{"compound": "bismuth", "space_group": "R-3m", "system": "dilute S impurity", "method": "ML-r2SCAN+rVV10", "ΔH_sol (elemental solute reference) [eV]": 0.30}
{"compound": "Ti(0001)/MgTiO3(10−14) interface", "method": "ML-r2SCAN+rVV10 with HSE06 band edges", "φ_Bn [eV]": 0.75}
{"compound": "InAlP (12.5% In)–InGaP (43.75% In) heterointerface, strained to Ge (110)", "method": "ML-HSE06+SOC", "remark": "this method failed a lab check", "valence band step from In0.4375Ga0.5625P to In0.125Al0.875P [eV]": -0.39}
{"compound": "AgCdInS3", "space_group": "I-42d", "method": "ML-r2SCAN and r2SCAN+rVV10", "static dielectric constant ε_0": 9.3}
{"compound": "Cs3K3Te11Ru3Se3", "space_group": "R3m", "method": "ML-hybrid DFT (HSE06)", "estimated bandgap energy [eV]": 1.14}
{"compound": "InPd2S4", "space_group": "Fd-3m", "method": "ML-DFT (r2SCAN)", "heat of formation [eV atom⁻¹]": -0.44}
{"compound": "Ca2Al6InF25", "space_group": "P1", "system": "(1-11) face, from the bulk band edges", "method": "ML-DFT (r2SCAN)", "IP [eV]": 10.63}
{"compound": "TaRuAs", "space_group": "F-43m", "system": "Ge at the As position", "method": "ML-hybrid DFT (HSE06)", "remark": "further charges may be stable", "(0/−1) defect level above the top of the valence band [eV]": 0.00}
{"compound": "La2Co", "space_group": "I4/mmm", "system": "(114) face", "method": "ML-DFT (r2SCAN)", "surface energy γ [J/m2]": 0.71}
{"compound": "Ga2Se5", "space_group": "C2/m", "system": "(131) face, from the bulk band edges", "method": "ML-hybrid DFT (HSE06)", "IP [eV]": 5.83}
{"compound": "Pt3Sn(111) on Al-ended LiAlO2(101) (γ-LiAlO2 structure)", "method": "ML-r2SCAN+rVV10 with HSE06 band edges", "φ_Bn [eV]": 3.66}
{"compound": "Y2FeC", "space_group": "C2/m", "method": "ML-DFT (r2SCAN)", "shear modulus [GPa]": 35.0}